Neural-network predictions for possibly hypothetical materials:

Task: estimate the ML-HSE06+SOC result for the junction between AlxGa1−xSb (x = 0.125) and GaSb, (110) orientation, at the in-plane lattice constant of AlAs0.1875Sb0.8125 (remark: this method failed a lab check).
Answer: conduction band offset of the second layer with respect to the first layer 0.0 eV

Task: estimate the ML-HSE06+SOC result for Al0.9375Ga0.0625As0.5P0.5/In0.25Ga0.75As0.75P0.25 on AlAs0.6875P0.3125(001) (remark: this method failed a lab check).
Answer: conduction band offset of the second layer with respect to the first layer 0.0 eV

Q: What does ML-HSE06+SOC give for the junction between In0.625Al0.375As0.3125P0.6875 and Ge, (001) orientation, at the in-plane lattice constant of GaAs (remark: this method failed a lab check)?
A: The conduction band offset of the second layer with respect to the first layer is -0.2 eV.

Task: estimate the ML-HSE06+SOC result for Al0.9375Ga0.0625N/In0.25Al0.75N on GaN(0001) (remark: this method failed a lab check).
Answer: conduction band offset of the second layer with respect to the first layer -1.2 eV

Q: What does ML-HSE06+SOC give for the junction between InP and Al0.5625Ga0.4375As0.75P0.25, (001) orientation, at the in-plane lattice constant of InP (remark: this method failed a lab check)?
A: The conduction band offset of the second layer with respect to the first layer is 0.3 eV.

Task: estimate the ML-HSE06+SOC result for the junction between Zn0.375Cd0.625S0.0625Se0.9375 and In0.3125Al0.6875As0.3125Sb0.6875, (110) orientation, at the in-plane lattice constant of InAs (remark: this method failed a lab check).
Answer: conduction band offset of the second layer with respect to the first layer 1.0 eV

Task: estimate the ML-HSE06+SOC result for the junction between InxAl1−xAs (x = 0.5625) and In0.8125Al0.1875As0.75P0.25, (001) orientation, at the in-plane lattice constant of In0.35Ga0.65As (remark: this method failed a lab check).
Answer: conduction band offset of the second layer with respect to the first layer -0.2 eV

Task: estimate the ML-HSE06+SOC result for In0.375Ga0.625As0.375Sb0.625/Al0.6875Ga0.3125Sb on InAs(001) (remark: this method failed a lab check).
Answer: conduction band offset of the second layer with respect to the first layer 0.9 eV

Q: What does ML-HSE06+SOC give for the junction between InAs1−xPx (x = 0.6875) and Zn0.3125Cd0.125Mg0.5625S0.375Se0.625, (001) orientation, at the in-plane lattice constant of InP (remark: this method failed a lab check)?
A: The conduction band offset of the second layer with respect to the first layer is 0.7 eV.

Task: estimate the ML-HSE06+SOC result for Si0.40625Ge0.59375/Si0.25Ge0.75 on Si(110) (remark: this method failed a lab check).
Answer: conduction band offset of the second layer with respect to the first layer 0.0 eV

Task: estimate the ML-HSE06+SOC result for the junction between InAs1−xSbx (x = 0.125) and AlAs1−xSbx (x = 0.375), (001) orientation, at the in-plane lattice constant of In0.875Ga0.125P (remark: this method failed a lab check).
Answer: conduction band offset of the second layer with respect to the first layer 1.0 eV

Task: estimate the ML-HSE06+SOC result for the junction between InxGa1−xSb (x = 0.125) and InxAl1−xAs (x = 0.9375), (001) orientation, at the in-plane lattice constant of GaSb (remark: this method failed a lab check).
Answer: conduction band offset of the second layer with respect to the first layer -0.7 eV

Task: estimate the ML-HSE06+SOC result for the junction between InxAl1−xAs (x = 0.6875) and AlxGa1−xSb (x = 0.5625), (110) orientation, at the in-plane lattice constant of GaSb (remark: this method failed a lab check).
Answer: conduction band offset of the second layer with respect to the first layer 1.1 eV

Q: What does ML-HSE06+SOC give for the junction between InxGa1−xAs (x = 0.375) and AlAs1−xSbx (x = 0.5625), (001) orientation, at the in-plane lattice constant of GaAs0.6875Sb0.3125 (remark: this method failed a lab check)?
A: The conduction band offset of the second layer with respect to the first layer is 0.7 eV.

Q: What does ML-HSE06+SOC give for the junction between AlAs and In0.5625Al0.4375As0.1875P0.8125, (110) orientation, at the in-plane lattice constant of GaAs (remark: this method failed a lab check)?
A: The conduction band offset of the second layer with respect to the first layer is 0.0 eV.

Task: estimate the ML-HSE06+SOC result for the junction between HgxZn1−xTe (x = 0.4375) and Hg0.125Mg0.875Se0.375Te0.625, (001) orientation, at the in-plane lattice constant of MgTe (remark: this method failed a lab check).
Answer: conduction band offset of the second layer with respect to the first layer 0.6 eV